# A fitted model's guesses (not calculations)

Sr2CoPdO5 (space group Cmc21), neutral O vacancy, O-rich
functional: ML-r²SCAN+U
ΔEf: 1.69 eV

Mg2TeS (space group R3m), neutral Mg vacancy, Mg-rich
functional: ML-r²SCAN+rVV10
ΔEf: 4.12 eV

Cu₃O₇Zr₂ (space group No. 139), neutral oxygen vacancy, O-rich growth conditions
functional: ML-r2SCAN
ΔEf: 1.93 eV

Pb2Ti5C3 (space group R-3m), neutral C vacancy, C-rich
functional: ML-r2SCAN
ΔEf: 2.75 eV

Ag₃Co₈CuTi₄ (space group No. 71), neutral cobalt vacancy, Co-rich growth conditions
functional: ML-r2SCAN
ΔEf: 0.97 eV

BO₃Ti (space group No. 15), neutral titanium vacancy, Ti-rich growth conditions
functional: ML-r²SCAN+U
ΔEf: 4.15 eV

CaAg4Sb2 (space group R-3m), neutral Ag vacancy, Ag-rich
functional: ML-r2SCAN
ΔEf: -0.02 eV

Am₃N₄Y (space group No. 65), neutral yttrium vacancy, Y-rich growth conditions
functional: ML-r2SCAN
ΔEf: 6.73 eV

NiZn3 (space group P4/mmm), neutral Zn vacancy, Zn-rich
functional: ML-r2SCAN
ΔEf: 0.62 eV

C₆H₂₀CoN₂O₁₂ (space group No. 2), neutral oxygen vacancy, O-rich growth conditions
functional: ML-r2SCAN
ΔEf: 2.94 eV

Bi₂Te₃ (space group No. 166), neutral tellurium vacancy, Te-rich growth conditions
functional: ML-r²SCAN+D4
ΔEf: 1.82 eV

Ag₃Pd (space group No. 221), neutral palladium vacancy, Pd-rich growth conditions
functional: ML-r2SCAN
ΔEf: 1.10 eV

FeInRh (space group No. 74), neutral iron vacancy, Fe-rich growth conditions
functional: ML-r2SCAN
ΔEf: 0.91 eV

AsIrMgO₆ (space group No. 163), neutral oxygen vacancy, O-rich growth conditions
functional: ML-r2SCAN
ΔEf: 2.76 eV

Mn₂Sc₂Si (space group No. 155), neutral manganese vacancy, Mn-rich growth conditions
functional: ML-r2SCAN
ΔEf: 1.19 eV

GeNi₂Sc₆ (space group No. 71), neutral scandium vacancy, Sc-rich growth conditions
functional: ML-r2SCAN
ΔEf: 1.72 eV

Bi₂NaO₅Sc (space group No. 2), neutral oxygen vacancy, O-rich growth conditions
functional: ML-HSE06
ΔEf: 3.52 eV

C₂H₁₀GaN (space group No. 15), neutral hydrogen vacancy, H-rich growth conditions
functional: ML-r2SCAN
ΔEf: 1.44 eV

Fe5IrSi2 (space group P-4m2), neutral Fe vacancy, Fe-rich
functional: ML-r2SCAN
ΔEf: 0.59 eV

Al₂AuCu₈ (space group No. 12), neutral copper vacancy, Cu-rich growth conditions
functional: ML-r2SCAN
ΔEf: 0.68 eV

Ag₂Cl₈RhTl (space group No. 10), neutral rhodium vacancy, Rh-rich growth conditions
functional: ML-r²SCAN+rVV10
ΔEf: 3.88 eV

HfS3 (space group P21/m), neutral S vacancy, S-rich
functional: ML-HSE06+D3
ΔEf: 0.73 eV

Al₃Ga₃Mg₅O₁₄ (space group No. 136), neutral oxygen vacancy, O-rich growth conditions
functional: ML-r2SCAN
ΔEf: 5.70 eV

V2OF8 (space group P2/c), neutral F vacancy, F-rich
functional: ML-r²SCAN+rVV10
ΔEf: 2.61 eV